# Predictions of a model fitted to DFT for materials that may not exist (not first-principles results)

ML-r²SCAN+U run on CrSe2O5 (C2/c, monoclinic) finished: hole effective mass mh* = 5.4 m_e
ML-r²SCAN with HSE06 band edges run on interface between ZrCr2 and silicon(001), with Ge segregated at the interface (remark: this method failed a lab check) finished: φBn = 0.38 eV
ML-r²SCAN run on CuRhSe2 (P-3m1, trigonal) finished: electrical resistivity at 300 K = 57 μΩ·cm
ML-r²SCAN run on Sr2Pt6GaB (Fddd, orthorhombic) finished: predicted band-gap energy = 0.00 eV
ML-r²SCAN with HSE06's shift run on non-crystalline silicon magnesium oxynitride (Si0.69Mg0.31O1.271N0.279) (remark: a learned potential made the glass; this method failed a lab check) finished: predicted Tauc gap energy ET = 5.66 eV
ML-DD-RSH-CAM run on AgAlSeTe (Cc), Se vacancy (remark: further charges may be stable) finished: (-1/0) acceptor level above the valence band = 1.76 eV
ML-r²SCAN+rVV10 with HSE06 band edges run on gallium(111)/monoclinic hafnium oxide (111) Schottky contact (remark: this method failed a lab check) finished: φBn = 1.50 eV
ML-r²SCAN+U run on BGaO3 (110) (Pnma, orthorhombic), from the bulk band edges finished: valence band maximum below the vacuum level = 8.58 eV
ML-r²SCAN+rVV10 with HSE06 band edges run on germanium(111) covered by sodium yttrium sulfide (0001) finished: hole barrier from NaYS2 into Ge = -0.71 eV
ML-r²SCAN run on FeBAsO (Pmc21) finished: bulk modulus K = 117 GPa
ML-DD-RSH-CAM run on ZnAlCrS4 (Imma) finished: predicted band-gap energy = 3.09 eV
ML-r²SCAN run on film of WIr on hafnium silicate (remark: a learned potential made the glass) finished: unrelaxed work of separation = 1.52 J m-2